Surrogate-model predictions

Task: estimate the ML-HSE06 result for C at a site normally held by O as a nearest neighbour of Sb substituting for Ge in rutile GeO2.
Answer: binding energy (positive if they attract) (C_O(+4) + Sb_Ge(+1) → C_O–Sb_Ge(+5)) -0.86 eV

Task: estimate the estimated r2SCAN result for diffusing Pd interstitials in charge state +2 in LaAlO3 (rhombohedral).
Answer: activation energy for migration 2.24 eV

Task: estimate the ML-HSE06 result for a complex of a single Si atom replacing O and Hf at a site normally held by Sn at nearest-neighbour separation in rutile SnO2.
Answer: binding energy (positive if they attract) (Hf_Sn(0) + Si_O(+2) → Hf_Sn–Si_O(+2)) 0.35 eV

Task: estimate the ML-predicted HSE06 result for As in interstitial configuration carrying total charge -1 in InGaZnO4 [P2/m] (ordered crystalline).
Answer: long-range migration barrier 0.78 eV

Task: estimate the ML-HSE06 result for the nearest-neighbour configuration of a single I atom replacing O and Be on the Al sublattice in α-Al2O3 [R-3c].
Answer: neutral binding energy 8.18 eV

Q: What does estimated HSE06 give for a complex of P in place of one O atom and Sn in place of one In atom in bixbyite In2O3 [Ia-3]?
A: The defect-pair binding energy for P_O(+3) + Sn_In(+1) → P_O–Sn_In(+4) is -0.91 eV.

Q: What does estimated r2SCAN give for Bi_Al with a neighbouring V_Al in fcc Al?
A: The migration enthalpy is 1 eV.

Q: What does ML-estimated HSE06 give for the In-on-Zr substitution immediately neighbouring interstitial Na in baddeleyite (ZrO2) (remark: shallow levels aren't counted)?
A: The transition level below conduction band (+1/0) is 4.82 eV.

Q: What does estimated HSE06 give for N occupying one Si site next to the Mg_Si substitutional defect in β-Si3N4 [P63/m]?
A: The pair binding energy at total charge -4 is -0.98 eV.

Task: estimate the ML-predicted HSE06 result for Zn on Ge's site next to a vacancy of Ge in germanium.
Answer: binding energy (positive if they attract) (between neutral defects) 1.34 eV

Task: estimate the estimated HSE06 result for the Si-on-F substitution immediately neighbouring substitutional Ge on the Ca site in fluorite CaF2.
Answer: binding energy (Fermi level at mid-gap) 4.09 eV

Q: What does surrogate HSE06 give for substitutional As on the In sublattice paired with a Sn atom occupying an In site in zinc-blende InP (remark: shallow levels aren't counted)?
A: The transition level for +3/+2 relative to the VBM is 0.31 eV.

Task: estimate the ML-predicted HSE06 result for the 1NN complex of substitutional Ge on the W site with a single Ti atom replacing W in 2H-WS2 [P63/mmc].
Answer: binding energy (attraction positive) for Ge_W(-1) + Ti_W(-2) → Ge_W–Ti_W(-3) -0.89 eV

Q: What does estimated HSE06 give for the Nb_Al-Ti_Al complex in wurtzite AlN [P63mc]?
A: The pair binding energy for a Fermi level at the conduction band's bottom is 0.56 eV.

Q: What does ML-HSE06 give for Cl substituting for O next to Ta at a Zr site in ZrSiO4 [I41/amd]?
A: The binding energy of the complex formed via Cl_O(+1) + Ta_Zr(0) → Cl_O–Ta_Zr(+1) is 0.44 eV.

Q: What does ML-predicted HSE06 give for the nearest-neighbour configuration of Ge occupying one Ga site and the H interstitial in zinc-blende GaAs?
A: The binding energy of the complex formed via Ge_Ga(+1) + H_i(-1) → Ge_Ga–H_i(0) is 0.75 eV.

Task: estimate the ML-estimated r2SCAN result for In(Si) diffusing via V(Si) in NiSi2 (fluorite-type).
Answer: migration barrier 2.18 eV

Task: estimate the ML-HSE06 result for Cd at a site normally held by La and Hf substituting for La on neighbouring sites in A-type La2O3 (remark: shallow levels aren't counted).
Answer: depth of the -2/-3 level below the CBM 0.2 eV

Q: What does estimated HSE06 give for a single O interstitial paired with an interstitial O atom at nearest-neighbour distance in diamond cubic Si [Fd-3m]?
A: The binding energy (positive if they attract) (between neutral defects) is 0.64 eV.

Task: estimate the ML-HSE06 result for K at a site normally held by Sr paired with substitutional C on the Sr site at nearest-neighbour distance in tetragonal SrTiO3 (remark: shallow levels aren't counted).
Answer: ε(-1/-3) above the valence band maximum 3.23 eV

Q: What does ML-estimated HSE06 give for the 1NN complex of a single Cd atom replacing B with substitutional Sn on the B site in h-BN [P63/mmc]?
A: The binding energy of the complex formed via Cd_B(0) + Sn_B(+1) → Cd_B–Sn_B(+1) is 0.41 eV.

Q: What does ML-predicted HSE06 give for a C_Si substitution beside Au in place of one Ge atom in zinc-blende SiGe [F-43m] (an ordered alloy) (remark: shallow levels aren't counted)?
A: The transition level above valence band (-1/-2) is 1.01 eV.

Task: estimate the estimated HSE06 result for a C interstitial paired with interstitial N in zinc-blende BAs.
Answer: complex binding energy for total charge +1 2.81 eV

Task: estimate the estimated HSE06 result for a nearest-neighbor pair of a Ga interstitial and substitutional Na on the Ga sublattice in wurtzite GaN [P63mc] (remark: shallow levels aren't counted).
Answer: thermodynamic +2/+1 level above the valence band 0.1 eV